Values estimated by a neural network for known or invented materials (not simulated directly):

Task: estimate the ML-r2SCAN result for Ce5Sc5Ga2Ru8 in Imm2.
Answer: binding energy per atom relative to free atoms (SOC included) 5.2 eV/atom

Task: estimate the ML-r2SCAN result for MnHfGe in P-62m.
Answer: binding energy per atom relative to free atoms (SOC included) 5.0 eV/atom

Q: What does ML-r2SCAN give for Sn7Zn2Sc3 in Cmmm?
A: The binding energy per atom relative to free atoms (SOC included) is 3.3 eV/atom.

Task: estimate the ML-r2SCAN result for Fe3Ni3Ta2 in Pmmm.
Answer: binding energy per atom relative to free atoms (SOC included) 5.4 eV/atom

Q: What does ML-r²SCAN+rVV10 give for CaIn5Ga2Bi2Te in Pm?
A: The binding energy per atom relative to free atoms (SOC included) is 2.7 eV/atom.

Q: What does ML-r2SCAN give for ZnTa5Si2 in I4/mcm?
A: The binding energy per atom relative to free atoms (SOC included) is 6.6 eV/atom.

Task: estimate the ML-r2SCAN result for Au2InAl2Ta8Sr in C2.
Answer: binding energy per atom relative to free atoms (SOC included) 5.8 eV/atom

Q: What does ML-r2SCAN give for ZnInAuY in C2/m?
A: The binding energy per atom relative to free atoms (SOC included) is 3.5 eV/atom.

Q: What does ML-r²SCAN+rVV10 give for Sr2NiAs2 in P63/mmc?
A: The binding energy per atom relative to free atoms (SOC included) is 4.0 eV/atom.

Q: What does ML-r2SCAN give for PdCa2Ba in Cmcm?
A: The binding energy per atom relative to free atoms (SOC included) is 2.9 eV/atom.

Q: What does ML-r2SCAN give for V2AgPdLa4 in R-3m?
A: The binding energy per atom relative to free atoms (SOC included) is 4.1 eV/atom.

Task: estimate the ML-r²SCAN+rVV10 result for AlLiCs2P2 in Ibam.
Answer: binding energy per atom relative to free atoms (SOC included) 3.2 eV/atom

Q: What does ML-r2SCAN give for Al5PtCd3 in P-62m?
A: The binding energy per atom relative to free atoms (SOC included) is 3.1 eV/atom.

Q: What does ML-r2SCAN give for CdZrAg2Sb2 in I-42d?
A: The binding energy per atom relative to free atoms (SOC included) is 3.1 eV/atom.

Task: estimate the ML-r2SCAN result for Ba3Au4Sn7 in C2/m.
Answer: binding energy per atom relative to free atoms (SOC included) 3.5 eV/atom

Q: What does ML-r2SCAN give for Ga3Zn4PdLa2 in P-4m2?
A: The binding energy per atom relative to free atoms (SOC included) is 3.2 eV/atom.

Q: What does ML-r2SCAN give for Bi3YO6 in Fmm2?
A: The binding energy per atom relative to free atoms (SOC included) is 4.4 eV/atom.

Task: estimate the ML-r2SCAN result for La4RuGe in P21/m.
Answer: binding energy per atom relative to free atoms (SOC included) 4.7 eV/atom

Task: estimate the ML-r2SCAN result for Ag3Sb in P63/mmc.
Answer: binding energy per atom relative to free atoms (SOC included) 2.7 eV/atom

Q: What does ML-r2SCAN give for IrAl3Sb12 in R-3?
A: The binding energy per atom relative to free atoms (SOC included) is 3.1 eV/atom.

Task: estimate the ML-r2SCAN result for Hf3CBiN in P-3m1.
Answer: binding energy per atom relative to free atoms (SOC included) 6.4 eV/atom

Task: estimate the ML-r2SCAN result for Ag2SiTeO6 in R-3m.
Answer: binding energy per atom relative to free atoms (SOC included) 4.2 eV/atom

Q: What does ML-r2SCAN give for HfScCa2Sb4 in P2/m?
A: The binding energy per atom relative to free atoms (SOC included) is 4.0 eV/atom.

Q: What does ML-r²SCAN+rVV10 give for Pt5IrTe12 in C2/m?
A: The binding energy per atom relative to free atoms (SOC included) is 3.8 eV/atom.